Values estimated by a neural network for real and hypothetical materials (not calculations):

ML-HSE run on MgCd2TeI5 (space group #53) finished: predicted electronic band gap = 2.26 eV
ML-r²SCAN run on KAlGeO4 (space group #173) finished: modulus of rigidity (G) = 32.9 GPa